Ba2Ga4CuSi2Pt (space group Imm2) / ML-r2SCAN / highest plasma frequency: 4.28 eV
MnAuAs (space group P-62m) / ML-r2SCAN / highest plasma frequency: 2.51 eV
MgNiPdSb (space group P3m1) / ML-r2SCAN / highest plasma frequency: 5.58 eV
C4Pd3 (space group Imm2) / ML-r2SCAN / highest plasma frequency: 5.02 eV
NaCu3S3 (space group R-3) / ML-r2SCAN / highest plasma frequency: 3.07 eV
K2Ba (space group P6/mmm) / ML-r²SCAN+rVV10 / highest plasma frequency: 2.43 eV
MgZn5Ga5Ni2 (space group Fmmm) / ML-r2SCAN / highest plasma frequency: 6.20 eV
Sc7AsS5 (space group Cmcm) / ML-r2SCAN / highest plasma frequency: 2.60 eV
Th8Co2Tc3Te7S (space group P1) / ML-r²SCAN+rVV10 / highest plasma frequency: 1.44 eV
Ca4RhPd (space group C2/c) / ML-r2SCAN / highest plasma frequency: 3.31 eV
SrScBi2Ga2 (space group P-3m1) / ML-r2SCAN / highest plasma frequency: 3.55 eV
TiRhGe2 (space group Cmcm) / ML-r2SCAN / highest plasma frequency: 3.65 eV
Na5CoIn4 (space group P4/mmm) / ML-r2SCAN / highest plasma frequency: 5.02 eV
NbCoAl (space group Pnma) / ML-r2SCAN / highest plasma frequency: 3.20 eV
Mn2FeCo2RhC4 (space group I-4m2) / ML-r2SCAN / highest plasma frequency: 3.53 eV
LaZr2Ga6 (space group P6/mmm) / ML-r2SCAN / highest plasma frequency: 4.06 eV